Every entry in this file is a machine-learned estimate of what the listed functional would return, not a calculated or measured result. Some random noise has been added.

The surrogate HSE06 result for the binding energy Eb for neutral pair from neutral constituents (isolated defects minus complex) of Sb on B's site next to interstitial Ru in cubic BAs (F-43m) is 0.35 eV.
The surrogate HSE06 data give the pair binding energy (positive if bound) for neutral defects for the Sb$_{\mathrm{Ti}}$-B$_{\mathrm{Ti}}$ associate in anatase TiO$_{2}$ (I4$_{1}$/amd) as 3.6 eV.
We report the surrogate HSE06 complex binding energy for neutral defects (positive means attraction) for the tantalum-selenium pair (Ta$_{\mathrm{i}}$–Se$_{\mathrm{O}}$) in monoclinic ordered Hf$_{0.5}$Zr$_{0.5}$O$_2$ (Pc, ordered mixed crystal) as 0.5 eV.
The surrogate HSE06 value of the binding energy (positive if they attract) (between neutral defects) for substitutional Hf on the Cd site paired with a Te vacancy in CdTe is about 0.1 eV.
The predicted association energy (positive = bound) for neutral pair from neutral constituents for the (H_i–Pt_i) defect complex in B4 ZnO, using surrogate HSE06, is 1.52 eV.
What does surrogate HSE06 give for the binding energy (energy released on pairing) for neutral pair from neutral constituents of the Si–Sb complex (Si_N–Sb_N) in zincblende BN? 1.77 eV.
Surrogate HSE06 puts the pair binding energy (positive = bound) for neutral defects for a phosphorus–iron defect pair (P_C–Feᵢ) in 3C-silicon carbide at 1.3 eV.
For the binding energy Eb (neutral defects, isolated defects minus complex) of Bi on Ge's site next to interstitial Ti in alpha-quartz GeO2 (P3121), surrogate HSE06 yields 3.15 eV.
For the Ga–H complex (Ga_Ti–H_i) in rutile titanium(IV) oxide, the surrogate HSE06 pairing energy (neutral defects, energy cost of separating the pair) is 3.09 eV.
